| Crystal | Space group | System | Functional | Remark | Result |
|---|---|---|---|---|---|
| ZnBa2TeSe5 | Cmc21 | - | ML-HSE06 hybrid DFT | - | estimated band gap 0.76 eV |
| MnSbSe3 | C2/m | V_Mn^0, under manganese-rich conditions | ML-r2SCAN+rVV10 | - | formation energy 2.24 eV |
| Pb6CaSe5I4O16 | C2/c | - | ML-r2SCAN meta-GGA | without LO-TO splitting | highest zone-center phonon frequency 762 cm-1 |
| Ca3ZnGe4 | P21 | (301) surface | ML-r2SCAN meta-GGA | - | work function 3.59 eV |
| SnRbCsS3 | C2/m | - | ML-r2SCAN+rVV10 | - | shear modulus 7.1 GPa |
| Pm-3m SrHg(110) on Fm-3m PbSe(110) | - | - | ML-r2SCAN+rVV10 | this method failed a lab check | work of separation 1.22 J/m² |
| Be3K2Si2Se8 | C2 | - | ML-r2SCAN+rVV10 | - | formation energy -0.89 eV/atom |
| Fe6Y2GdO15 | P-1 | - | ML-r2SCAN+U | - | estimated band gap 0.28 eV |
| TiSi-terminated Ti5Si3(10−11) (Mn5Si3 structure)/Ni(001) interface | - | - | ML-r2SCAN+rVV10 | this method failed a lab check | work of separation 4.41 J/m² |
| (001) RuMn2Nb3 surface | P4/mmm | - | ML-r2SCAN meta-GGA | - | work function 3.76 eV |
| Ge0.5Si0.5/Si0.5625Ge0.3125Sn0.125 heterojunction (substrate: AlAs(001)) | - | - | ML-HSE06 + SOC | this method failed a lab check | hole barrier from the first layer into the second -0.06 eV |
| La3CuS5 | P63cm | - | ML-TASK | - | estimated band gap 2.06 eV |
| AlP/Ge0.96875Sn0.03125 on GaAs(110) | - | - | ML-HSE06 + SOC | this method failed a lab check | electron barrier from the first layer into the second 0.22 eV |
| Sc9Cd5BRu3Se2 | P-62m | - | ML-r2SCAN meta-GGA | - | bulk modulus 86 GPa |
| ordered ZrSn0.5Ge0.5Se4 | P-3m1 | - | ML-r2SCAN+D4 | - | shear modulus 16.4 GPa |
| La3PdZn3 | Imm2 | - | ML-r2SCAN meta-GGA | - | estimated band gap 0.00 eV |
| amorphous Si82Al7La7Sc4 oxide | - | - | ML-r2SCAN meta-GGA | a learned potential made the glass | formation energy -3.01 eV/atom |
| CdS(0001) contacted by Ca2N | - | - | ML-r2SCAN meta-GGA | - | interface energy -2.42 J/m² |
| NbC(100) contact to 1L-ZrSe3 | - | - | ML-r2SCAN+rVV10 | - | unrelaxed work of separation 1.17 J/m² |
| GaPdCoHf | F-43m | - | ML-DFT (PBEsol) | - | phonon-limited resistivity at 300 K 48 μΩ cm |
| Ti3MnCaSr3O12 | Pma2 | - | ML-r2SCAN+U | - | hole mass 1.95 m_e |
| C8H18N4O6 | P21/c | - | ML-r2SCAN+rVV10 | - | hole mass 13.0 m_e |
| PbHfO3/CaSnO3 heterojunction (substrate: KNbO3(001)) | - | - | an ML model of a dielectric-dependent hybrid + SOC | this method failed a lab check | electron barrier from the first layer into the second 0.29 eV |
| NiSi2(110) contact to 1L-InSe | - | - | ML-r2SCAN+rVV10 with HSE06 band edges | this method failed a lab check | electron barrier 0.52 eV |